| compound | symmetry | theory | G-modulus [GPa] |
|---|---|---|---|
| monoclinic In1 Zn1 Zr4 | #12 | ML-r²SCAN | 45.1 |